Approximate values from a learned model for possibly hypothetical materials (not first-principles results).

ML-GGA-PBEsol predicts that Hf4Zr3N8 (P4/n) has a heat of formation of -1.84 eV atom⁻¹. ML-r2SCAN+rVV10 predicts that CdF2(110) grown on RbHgF3(100) (remark: this method failed a lab check) has a W_sep of 1.07 J m-2. ML-HSE06 hybrid DFT gives Mn3B7O13Br (F-43c) a clamped-ion dielectric permittivity ε(∞) of 3.16. ML-r2SCAN+rVV10 gives In3GeCl2F7 (Cm, no. 8) a predicted E_gap of 2.57 eV. ML-r2SCAN+U predicts that Sr3CoSb2O9 (C2/m, no. 12) has a heat of formation of -2.38 eV atom⁻¹. ML-r2SCAN+rVV10 gives C9H16BNS (Cc, no. 9) a conduction-band effective mass of 4.5 mₑ. ML-HSE06 hybrid DFT predicts that SmLu3Np4O16 (P-4m2, no. 115) (remark: 4f levels left out) has a predicted E_gap of 2.33 eV. ML-r2SCAN meta-GGA gives Ni2CoSe4 (C2/m, no. 12) (remark: without LO-TO splitting) a highest-frequency Γ mode without LO–TO splitting of 249 cm-1. ML-r2SCAN+rVV10 with HSE06 band edges gives Se vacancy in WSe2 (R3m) (in the growth that favours it most) (remark: further charges may be stable) a ΔH_f (E_F = E_VBM + E_g/2) of 2.20 eV. ML-HSE06 with spin–orbit coupling predicts that the In0.5Al0.1875Ga0.3125As/InAs1−xSbx (x = 0.375) heterojunction, strained to InP (001) (remark: this method failed a lab check) has a valence-band offset (In0.5Al0.1875Ga0.3125As minus InAs0.625Sb0.375) of -0.73 eV. ML-r2SCAN+rVV10 gives CsRbTi2Cu2Te6 (P-1, no. 2) a conduction-band effective mass of 2.24 mₑ. ML-r2SCAN meta-GGA predicts that a (111)-oriented PtN3 surface (Pm-3m, no. 221) has a surface energy per unit area of 0.21 J m-2. ML-r2SCAN meta-GGA gives a neutral Lu vacancy defect in Ca5LuGe3 (Imm2, no. 44) (Lu-rich) a formation energy E_f of 1.19 eV. ML-r2SCAN+D3 gives a-As–Te–Se (5 at.% As, 82 at.% Te and 13 at.% Se) (remark: a learned potential made the glass) a ΔE_f of 0.11 eV atom⁻¹. ML-r2SCAN+rVV10 predicts that Fm-3m Na2S(110) on P63/mmc Al5C3N(0001) (remark: this method failed a lab check) has a W_sep of 0.48 J m-2. an ML model of a learned potential predicts that a-As–Sb–Se (13 at.% As, 6 at.% Sb and 81 at.% Se) has a density (d) of 4.34 g cm⁻³. ML-r2SCAN+rVV10 with HSE06 band edges gives Mg on Al's site in AgAlTe2 (I-42d) (remark: further charges may be stable) a (−/0) CTL above the VBM of 0.05 eV. ML-r2SCAN meta-GGA gives CeCaOs4 (P63mc, no. 186) an incompressibility of 196 GPa. ML-r2SCAN and HSE06 gives SrCaYInTe2S2 (P2/m, no. 10) a clamped-ion dielectric permittivity ε(∞) of 6.78. ML-r2SCAN meta-GGA predicts that the (10-12) surface of CaPt2O6 (P-31m) has a surface energy per unit area of 1.00 J m-2. ML-HSE06 hybrid DFT gives WN2 (Fd-3m) a heat of formation of -0.15 eV atom⁻¹. ML-r2SCAN+rVV10 predicts that monolayer SnS2 on Cu(111) has a W_ad (unrelaxed) of 1.96 J m-2. ML-r2SCAN+rVV10 predicts that a (001)-oriented Hf2GeSn3 surface (P-4m2, no. 115) has a WF of 4.59 eV. ML-HSE06 hybrid DFT gives Cs2YLaO4 (I-4) a predicted E_gap of 4.31 eV. ML-r2SCAN meta-GGA predicts that Sc11B15IrO41 (C2/c, no. 15) has a conduction-band effective mass of 20.3 mₑ. ML-r2SCAN with HSE06 band edges gives Li replacing Sr in BaSrAg2Te2F2 (P4mm, no. 99) (in the growth that favours it most) (remark: further charges may be stable) a ΔH_f (E_F = E_VBM + E_g/2) of 0.34 eV. ML-r2SCAN meta-GGA gives CuBeGaTe3 (Cm, no. 8) an ε(0) of 11.3. an ML model of a dielectric-dependent hybrid with spin–orbit coupling predicts that the SrZrxSn1−xO3 (x = 0.25)/SrZrO3 heterojunction, strained to BaTiO3 (001) (remark: this method failed a lab check) has a valence-band offset (SrZr0.25Sn0.75O3 minus SrZrO3) of -0.15 eV. ML-r2SCAN meta-GGA predicts that Be4V7Co2Cu6Ir7W6 (Cmmm) has a heat of formation of -0.27 eV atom⁻¹. ML-DD-RSH-CAM predicts that an Ag vacancy defect in Ag2CoAlO4 (P-3m1, no. 164) (remark: further charges may be stable) has a (−/0) CTL above the VBM of 0.42 eV. ML-r2SCAN meta-GGA predicts that BaSiWO6 (P312, no. 149) (at 300 K) has an isotopically pure lattice thermal conductivity of 3.8 W/m·K. ML-r2SCAN meta-GGA gives a W3Tc/a-ZrO2 stack (remark: a learned potential made the glass) a W_sep (unrelaxed) of 3.07 J m-2.